Machine-learning estimates, not calculations

Within ML-estimated r2SCAN+rVV10, rhombohedral calcium cyanamide (011̄2) on a cubic magnesium selenide (100) substrate is found to have a work of separation per unit area of 0.54 J/m². Within ML-estimated r2SCAN+rVV10, orthorhombic Sr₂PdO₃(001) on a PuBr3-type dysprosium chloride (001) substrate is found to have a work of separation per unit area of 0.38 J/m². Within ML-estimated r2SCAN+rVV10, hexagonal niobium diselenide (0001) on a trigonal V₆C₅(0001) substrate is found to have a work of separation per unit area of 1.12 J/m². Within ML-estimated r2SCAN+rVV10, cubic TbHg(110) on a tetragonal dihafnium silicide (101) substrate is found to have a work of separation per unit area of 2.59 J/m². cubic strontium titanate (110) on a cubic Ca₃BiN(110) substrate was studied in ML-estimated r2SCAN+rVV10, where its work of separation per unit area equals 0.89 J/m². hexagonal zinc(0001) on a cubic SrTl(110) substrate was studied in ML-estimated r2SCAN+rVV10, where its work of separation per unit area equals 1.32 J/m². fluorite-type nickel disilicide (110) on a trigonal tantalum hemicarbide (0001) substrate was studied in ML-estimated r2SCAN+rVV10, where its work of separation per unit area equals 4.34 J/m². C2/m CuAl(10-1) on R-3 Y6WO12(10-11) was studied in ML-estimated r2SCAN+rVV10 (remark: this method failed a lab check: work of separation), where its work of separation per unit area equals 1.95 J/m². cubic zirconium dodecaboride (110) on a B2 YAg(110) substrate was studied in ML-estimated r2SCAN+rVV10, where its work of separation per unit area equals 3.63 J/m². Within ML-estimated r2SCAN+rVV10, Pm-3m HoHg(110) on Fm-3m GeTe(110) (remark: this method failed a lab check: work of separation) is found to have a work of separation per unit area of 1.61 J/m². Within ML-estimated r2SCAN+rVV10, bcc niobium(110) on a tetragonal zirconium trialuminide (101) substrate is found to have a work of separation per unit area of 3.6 J/m². Within ML-estimated r2SCAN+rVV10, tetragonal tellurium dioxide (110) on a hexagonal praseodymium bromide (101̄0) substrate is found to have a work of separation per unit area of 0.23 J/m². tetragonal Ta₂Ni(101) on a η′-Cu₆Sn₅(100) substrate was studied in ML-estimated r2SCAN+rVV10, where its work of separation per unit area equals 3.53 J/m². tetragonal trinickel phosphide (100) on a tetragonal potassium azide (001) substrate was studied in ML-estimated r2SCAN+rVV10 (remark: this method failed a lab check: work of separation), where its work of separation per unit area equals 0.8 J/m². rhombohedral KPrS₂(101̄4) on a rhombohedral potassium lanthanum sulfide (101̄4) substrate was studied in ML-estimated r2SCAN+rVV10, where its work of separation per unit area equals 0.96 J/m². Within ML-estimated r2SCAN+rVV10, Fd-3m LuIr2(111) on P63/mmc InSe(0001) (remark: this method failed a lab check: work of separation) is found to have a work of separation per unit area of 1.62 J/m². C2/m Pt3Si(110) on Pnma YCrO3(110) was studied in ML-estimated r2SCAN+rVV10 (remark: this method failed a lab check: work of separation), where its work of separation per unit area equals 2.21 J/m². Within ML-estimated r2SCAN+rVV10, I4/mmm NbPd3(001) on Pmc21 AlInN2(100) [wurtzite (11-20)] (remark: this method failed a lab check: work of separation) is found to have a work of separation per unit area of 4.2 J/m². tetragonal Pd₄Se(110) on a tetragonal copper indium sulfide (110) substrate was studied in ML-estimated r2SCAN+rVV10 (remark: this method failed a lab check: work of separation), where its work of separation per unit area equals 1.86 J/m². P6/mmm YSi2(10-11) on P-31m Ta2N(10-10) was studied in ML-estimated r2SCAN+rVV10, where its work of separation per unit area equals 3.12 J/m². Within ML-estimated r2SCAN+rVV10, orthorhombic dicobalt silicide (101) on a cubic Li₂AgSb(110) substrate (remark: this method failed a lab check: work of separation) is found to have a work of separation per unit area of 2.09 J/m². Fm-3m Cu(111) on I41/a BaWO4(101) was studied in ML-estimated r2SCAN+rVV10 (remark: this method failed a lab check: work of separation), where its work of separation per unit area equals 0.5 J/m². Within ML-estimated r2SCAN+rVV10, β-Mo₂N(100) on a L12 CuAu₃(110) substrate is found to have a work of separation per unit area of 2.85 J/m². Within ML-estimated r2SCAN+rVV10, B2 TbMg(100) on a bcc tungsten(110) substrate is found to have a work of separation per unit area of 3.4 J/m².